According to ML-r²SCAN, As1 Ba1 Bi1 O5 (P-1) has a hole mass of 2.39 m_e. At the ML-r2SCAN+rVV10 with HSE06 band edges level, orthorhombic BaPdS2(110) covered by cubic titanium carbide (100) (remark: this method failed a lab check) shows an Ec − EF at the interface of 0.42 eV. According to ML-r²SCAN, melt-quenched amorphous La2O3-Al2O3-SiO2 (30.2 mol% La2O3 and 24.8 mol% Al2O3, balance SiO2) (remark: a learned potential made the glass) has a formation energy of -3.34 eV atom⁻¹. At the ML-HSE level, the (10-1) surface plane of Ca1 Mg4 N4 Sr1 (P-1) (from the bulk band edges) shows an IP of 3.16 eV.